Surrogate-model predictions

Formula  Theory  Remark  Result
NiS(11-20)/NbRu(101) interface  ML-predicted r2SCAN+rVV10  -  work of interfacial separation 3.21 J m-2
LuIr2(100)/Au(111) interface  ML-predicted r2SCAN+rVV10  -  work of interfacial separation 2.98 J m-2
Zr5Si3(0001)/PtTe(0001) interface  ML-predicted r2SCAN+rVV10  -  work of interfacial separation 2.08 J m-2
ThRh3(110)/BeS(110) interface  ML-predicted r2SCAN+rVV10  this method failed a lab check: work of separation  work of interfacial separation 1.82 J m-2
Ni3C(01-12)/Nb4O5(100) interface  ML-predicted r2SCAN+rVV10  -  work of interfacial separation 3.74 J m-2
Pm-3m LiTl(100) on P21/m Bi2In4S9(100)  ML-predicted r2SCAN+rVV10  this method failed a lab check: work of separation  work of interfacial separation 1.18 J m-2
P6/mmm TaB2(0001) on Pm-3m TaIr3(111)  ML-predicted r2SCAN+rVV10  -  work of interfacial separation 5.99 J m-2
Pb(100)/CaWO4(001) interface  ML-predicted r2SCAN+rVV10  this method failed a lab check: work of separation  work of interfacial separation 0.34 J m-2
Ni3C(01-12)/Ni2Si(101) interface  ML-predicted r2SCAN+rVV10  -  work of interfacial separation 4.05 J m-2
PdGa(100)/YN(100) interface  ML-predicted r2SCAN+rVV10  this method failed a lab check: work of separation  work of interfacial separation 1.81 J m-2
corundum-structured Al2O3(11−20)/Al(001) interface  ML-predicted r2SCAN+rVV10  this method failed a lab check: a work of adhesion's change between two substrates  work of separation (WoS) 1.28 J m-2
Fm-3m TiN(100) on P63/m Ti3Se4(10-10)  ML-predicted r2SCAN+rVV10  -  work of interfacial separation 1.37 J m-2
Sb2Te2Se(0001)/Ba2OTe(001) interface  ML-predicted r2SCAN+rVV10  -  work of interfacial separation 0.35 J m-2
MgF2(110)/Be(0001) interface  ML-predicted r2SCAN+rVV10  this method failed a lab check: a work of adhesion's change between two substrates  work of separation (WoS) 0.48 J m-2
Au(001) on Ti-ended Ti2AlN(0001) (211 MAX structure)  ML-predicted r2SCAN+rVV10  this method has passed no lab check, and failed one on pairs that react  work of separation (WoS) 4.43 J m-2
YB4(100)/Mo3Ge(111) interface  ML-predicted r2SCAN+rVV10  -  work of interfacial separation 3.28 J m-2
TiSi(210)/BaS3(001) interface  ML-predicted r2SCAN+rVV10  this method failed a lab check: work of separation  work of interfacial separation 1.88 J m-2
InPO4(112)/KCl(100) interface  ML-predicted r2SCAN+rVV10  -  work of interfacial separation 0.42 J m-2
Pd(100)/FePt(101) interface  ML-predicted r2SCAN+rVV10  -  work of interfacial separation 3.78 J m-2
BaPbO3(121)/TiPtGe(110) interface  ML-predicted r2SCAN+rVV10  -  work of interfacial separation 4.22 J m-2
Ti3B4(001)/Yb(110) interface  ML-predicted r2SCAN+rVV10  -  work of interfacial separation 1.59 J m-2
Fm-3m Pb(110) on Pm-3m MgPd(110)  ML-predicted r2SCAN+rVV10  -  work of interfacial separation 1.57 J m-2
CaF2(110)/Hf(0001) interface  ML-predicted r2SCAN+rVV10  this method failed a lab check: a work of adhesion's change between two substrates  work of separation (WoS) 0.97 J m-2
LaCuO3(01-12)/TiGa3(001) interface  ML-predicted r2SCAN+rVV10  -  work of interfacial separation 6.76 J m-2